Within ML-r²SCAN+rVV10, the (110) KIn(SH)4 surface (I213) is found to have an ionisation energy of 5.99 eV.

amorphous 45GeO2·39PbO·16HfO2 was studied in ML-r²SCAN with HSE06's shift (remark: a learned potential made the glass; this method failed a lab check), where its predicted Tauc optical gap equals 3.92 eV.

SrB2S4 (Cccm) was studied in ML-HSE06, where its predicted band gap equals 3.41 eV.

amorphous Zr74Hf26 oxynitride with 25% N was studied in ML-r²SCAN (remark: a learned potential made the glass), where its static k value equals 26.1.